Machine-learning estimates, not calculations

Compound, Method, Ideal work of separation [J m-2]
Pnma ZrGe(010) on P4/mmm FeNi(101), ML-predicted r²SCAN+rVV10, 3.26
I4̄3d Y₂C₃(110) covered by I4/mmm MoSi₂(001), ML-predicted r²SCAN+rVV10, 2.65